Estimates only: a machine-learned model predicted what each named method would give, and no value below is a calculation or measurement. Some random noise has been added.

Within the estimated HSE06 approximation, the interstitial binding energy (relative to the existing neutral cluster and a distant neutral interstitial, positive if bound) for Hf at an interstitial site attached to a vacancy whose nearest neighbours include one Be in Si (Fd-3m) takes the value 4.54 eV.
As for one Sn atom in place of a host Si atom as a nearest neighbour of Mg at a site normally held by Ge in SiGe, ordered as zinc blende (the real alloy is random), the binding energy (energy released when two neutral defects form a neutral pair) with estimated HSE06 comes out at -0.02 eV.
Based on estimated r2SCAN, the relaxed separation work for CuZn(110) on K2NiF4-type Sr2TiO4(001) with 4.4e14 S atoms per square centimetre trapped beneath the film (remark: not checked against measurements) is estimated at 0.2 J/m².
This section concerns a vacant Cu site and Be substituting for Cu on neighbouring sites in Cu2O (Pn-3m), whose neutral-state binding energy in estimated HSE06 is 2.2 eV.
The estimated HSE06 number for the binding energy of the Hf interstitial paired with interstitial Zr at nearest-neighbour distance in SiGe, ordered as zinc blende (the real alloy is random) (remark: all defects neutral) is 1.66 eV.
In estimated HSE06, the neutral complex binding energy associated with the vanadium interstitial adjacent to interstitial O in SiGe, ordered as zinc blende (the real alloy is random) is 0.5 eV.
The neutral-state binding energy that estimated HSE06 assigns to the Br_Sb substitutional defect with C on the Sb sublattice as its nearest neighbour in zinc-blende GaSb is 1.4 eV.
This section concerns a single S interstitial with interstitial Li as its nearest neighbour in Si (Fd-3m), whose neutral binding energy (referenced to the two isolated neutral defects, positive if pairing is favoured) in estimated HSE06 is 1.0 eV.
